Values estimated by a neural network for known or invented materials

Q: What does ML-r2SCAN shifted to the HSE06 gap give for Rb2KMg2H7 (space group I4/mmm)?
A: The RI at 589 nm (polarization ⊥ c) is 1.79.

Task: estimate the ML-r2SCAN shifted to the HSE06 gap result for MgBePb2O6 (space group R-3c).
Answer: RI at 589 nm (polarization ⊥ c) 2.38

Q: What does ML-r2SCAN+rVV10 shifted to the HSE06 gap give for K₂Mg₂InCl₇ (space group No. 139)?
A: The RI at 589 nm (polarization ⊥ c) is 1.78.

Task: estimate the ML-r2SCAN shifted to the HSE06 gap with spin–orbit coupling result for Sr₄BiAsO (space group No. 107).
Answer: RI at 589 nm (polarization ⊥ c) 3.19

Task: estimate the ML-r2SCAN+rVV10 shifted to the HSE06 gap result for Fr₂HgIrF₆ (space group No. 139).
Answer: RI at 589 nm (polarization ⊥ c) 1.83

Q: What does ML-r2SCAN shifted to the HSE06 gap give for CsK₂Rh₃F₁₂ (space group No. 166)?
A: The RI at 589 nm (polarization ⊥ c) is 1.72.

Task: estimate the ML-r2SCAN+rVV10 shifted to the HSE06 gap result for SrCdSbBr (space group No. 166).
Answer: RI at 589 nm (polarization ⊥ c) 3.23

Q: What does ML-r2SCAN+U shifted to the HSE06 gap give for Cr₂ScInO₆ (space group No. 146)?
A: The RI at 589 nm (polarization ⊥ c) is 2.18.

Task: estimate the ML-r2SCAN+U shifted to the HSE06 gap result for FeRuO4 (space group I41md).
Answer: RI at 589 nm (polarization ⊥ c) 3.94

Task: estimate the ML-r2SCAN+rVV10 shifted to the HSE06 gap result for CeOCl (space group No. 166).
Answer: RI at 589 nm (polarization ⊥ c) 1.95

Task: estimate the ML-r2SCAN+U shifted to the HSE06 gap result for LaCrTeO₆ (space group No. 163).
Answer: RI at 589 nm (polarization ⊥ c) 1.98

Task: estimate the ML-r2SCAN shifted to the HSE06 gap result for Ba2Hf2Nb3AgO14 (space group P-62m).
Answer: RI at 589 nm (polarization ⊥ c) 2.17

Task: estimate the ML-r2SCAN shifted to the HSE06 gap with spin–orbit coupling result for La₂Zr₂O₅Se₂ (space group No. 139).
Answer: RI at 589 nm (polarization ⊥ c) 2.40

Q: What does ML-r2SCAN shifted to the HSE06 gap give for BaLuHf₄N₇ (space group No. 186)?
A: The RI at 589 nm (polarization ⊥ c) is 2.96.

Q: What does ML-r2SCAN shifted to the HSE06 gap with spin–orbit coupling give for PbSnO3 (space group R-3)?
A: The RI at 589 nm (polarization ⊥ c) is 2.18.

Task: estimate the ML-r2SCAN shifted to the HSE06 gap result for HAcOS (space group No. 129).
Answer: RI at 589 nm (polarization ⊥ c) 2.19

Q: What does ML-r2SCAN+rVV10 shifted to the HSE06 gap give for F₁₆H₃₉AgO₆Ge₃ (space group No. 146)?
A: The RI at 589 nm (polarization ⊥ c) is 1.47.

Task: estimate the ML-r2SCAN+U shifted to the HSE06 gap result for AgCaFeF₆ (space group No. 163).
Answer: RI at 589 nm (polarization ⊥ c) 1.60

Q: What does ML-r2SCAN shifted to the HSE06 gap give for GaSi₃C₃N (space group No. 160)?
A: The RI at 589 nm (polarization ⊥ c) is 2.51.

Task: estimate the ML-r2SCAN shifted to the HSE06 gap result for Ca3CdON2 (space group P4/mmm).
Answer: RI at 589 nm (polarization ⊥ c) 2.44

Task: estimate the ML-r2SCAN shifted to the HSE06 gap result for Cu₃MoS₃F₃ (space group No. 146).
Answer: RI at 589 nm (polarization ⊥ c) 4.02

Task: estimate the ML-r2SCAN shifted to the HSE06 gap result for K₂TlGa₃F₁₂ (space group No. 166).
Answer: RI at 589 nm (polarization ⊥ c) 1.52

Task: estimate the ML-r2SCAN+rVV10 shifted to the HSE06 gap result for K₂LiF₄ (space group No. 123).
Answer: RI at 589 nm (polarization ⊥ c) 1.51

Q: What does ML-r2SCAN+U shifted to the HSE06 gap give for LiInZrBr₆ (space group No. 163)?
A: The RI at 589 nm (polarization ⊥ c) is 2.28.